| Crystal | Space group | Case | Functional | Remark | Ionization potential (IP) [eV] |
|---|---|---|---|---|---|
| calcium monoaluminate (102) | #91 | - | ML-r²SCAN | - | 5.54 |
| AgCuGaInS₄ (110) | #82 | - | ML-r2SCAN+rVV10 | - | 5.65 |
| N₂NaNb (10-14) | #166 | - | ML-r2SCAN+rVV10 | - | 4.19 |
| InLuTe₃ (010) | #36 | - | ML-r²SCAN | - | 5.60 |
| RhS₆Sc₃ (10-11) | #146 | - | ML-r²SCAN | - | 5.82 |
| dicalcium germanate (001) | #139 | - | ML-r2SCAN+U | - | 4.66 |
| Cu2SiO4 | P4122 | (001) surface | ML-r²SCAN | - | 6.12 |
| Cl₆LiV (11-1) | #15 | - | ML-r2SCAN+rVV10 | - | 7.75 |
| CuSe₃SrY (101) | #62 | - | ML-r²SCAN | - | 4.93 |
| AlGaNdO₆Tb (-131) | #2 | - | ML-r²SCAN | 4f levels left out | 6.53 |
| S₂YZn (001) | #1 | - | ML-r²SCAN | - | 5.06 |
| Cs3RbTlAl3S8 | Cc | (11-1) surface | ML-r²SCAN | - | 4.54 |
| Mg₂₆O₂₇Sr (110) | #216 | - | ML-r²SCAN | - | 5.00 |
| Ge₄O₁₀Ti (10-1) | #2 | - | ML-r²SCAN | - | 8.03 |
| Mo₂O₈Pb (011) | #13 | - | ML-r²SCAN | - | 8.66 |
| Cs₂I₃Li₄P (01-12) | #164 | - | ML-r²SCAN | - | 3.54 |
| caesium metagermanate (010) | #36 | - | ML-r²SCAN | - | 3.44 |
| BaS₄SiSr (100) | #11 | - | ML-r2SCAN+rVV10 | - | 5.09 |
| Sc2OSCl2 | Cm | (111) surface | ML-r2SCAN+D4 | - | 6.93 |
| FrH₄O₄Tl (101) | #15 | - | ML-r2SCAN+U+rVV10 | - | 5.74 |
| Hf₂O₅SSn (100) | #14 | - | ML-r2SCAN+rVV10 | - | 7.02 |
| C12GeO20 | I23 | (301) surface | ML-r²SCAN | - | 7.36 |
| SrGaAlS4 | P4/nbm | (100) surface | ML-r²SCAN | - | 6.69 |
| Rb2TiO3 | C2/c | (110) surface | ML-r²SCAN | - | 3.72 |